1. Fr2NaUCl6 in Fm-3m, (331) surface, from the bulk band edges: ML-DFT-HSE06 IP 4.3 eV